Estimated by a model fitted to DFT

When the complex formed by a germanium-on-gallium substitution and a vanadium interstitial defect in 3C-GaP is calculated with surrogate HSE06, the binding energy (positive if they attract) (Ge_Ga(+1) + vanadium_i(+2) → Ge_Ga–vanadium_i(+3)) is -0.78 eV.
We ran ML-predicted HSE06 on the cadmium-carbon pair (Cd_In–C_i) in bixbyite In2O3 and found that its binding energy (positive if they attract) (Cd_In(-1) + C_i(+4) → Cd_In–C_i(+3)) is 2.6 eV.
We ran ML-estimated HSE06 on the nitrogen-chromium pair (N_Ge–Cr_i) in diamond-cubic Ge (#227) and found that its binding energy (positive if they attract) (N_Ge(0) + Cr_i(+1) → N_Ge–Cr_i(+1)) is 1.67 eV.
We ran estimated HSE06 on the vacancy-beryllium pair (V_Ga–Be_i) in wurtzite GaN (#186) and found that its binding energy (positive if they attract) (Fermi level at the conduction band's bottom) is 5.42 eV.
We ran ML-predicted HSE06 on the beryllium-carbon pair (Be_Mg–C_Mg) in B1 MgO and found that its binding energy (positive if they attract) (Be_Mg(0) + C_Mg(-2) → Be_Mg–C_Mg(-2)) is 1.76 eV.
We ran ML-estimated HSE06 on the silver-oxygen pair (Ag_C–O_C) in 4H-CSi (#186) and found that its binding energy (positive if they attract) (Ag_C(0) + O_C(+2) → Ag_C–O_C(+2)) is 1.19 eV.
When the hydrogen-sodium pair (H_i–Na_i) in zinc blende InP (#216) is calculated with ML-predicted HSE06, the binding energy (positive if they attract) (H_i(+1) + Na_i(+1) → H_i–Na_i(+2)) is -0.22 eV.
When B on Ga's site next to Si on Ga's site in beta-Ga2O3 (C2/m) is calculated with ML-HSE06, the binding energy (positive if they attract) (B_Ga(0) + Si_Ga(+1) → B_Ga–Si_Ga(+1)) is 0.07 eV.
When As on Zr's site next to Te on O's site in monoclinic ZrO2 (P21/c) is calculated with ML-HSE06, the binding energy (positive if they attract) (As_Zr(+1) + Te_O(+6) → As_Zr–Te_O(+7)) is -0.07 eV.
We ran estimated HSE06 on a vacancy of Si next to interstitial K in diamond cubic Si (Fd-3m) and found that its binding energy (positive if they attract) (v_Si(-1) + K_i(+1) → v_Si–K_i(0)) is 1.22 eV.
When the vacancy-beryllium pair (V_Zn–Be_i) in zinc blende SZn is calculated with surrogate HSE06, the binding energy (positive if they attract) (Fermi level at the valence band's top) is 1.19 eV.
When the vacancy-chlorine pair (V_Sb–Cl_i) in cubic GaSb is calculated with estimated HSE06, the binding energy (positive if they attract) (between neutral defects) is 1.88 eV.
When the indium-chlorine pair (In_La–Cl_i) in hexagonal La2O3 (#164) is calculated with surrogate HSE06, the binding energy (positive if they attract) (In_La(-2) + Cl_i(-1) → In_La–Cl_i(-3)) is 0.42 eV.
We ran ML-predicted HSE06 on C on N's site next to W on B's site in h-BN (P63/mmc) and found that its binding energy (positive if they attract) (between neutral defects) is 3.66 eV.
We ran estimated HSE06 on the lithium-yttrium pair (Li_Hf–Y_Hf) in HfO2 (#29) and found that its binding energy (positive if they attract) (Li_Hf(+1) + Y_Hf(-1) → Li_Hf–Y_Hf(0)) is 1.01 eV.
We ran ML-predicted HSE06 on the niobium-niobium pair (Nb_Al–Nb_Al) in α-Al2O3 and found that its binding energy (positive if they attract) (Nb_Al(0) + Nb_Al(0) → Nb_Al–Nb_Al(0)) is 1.16 eV.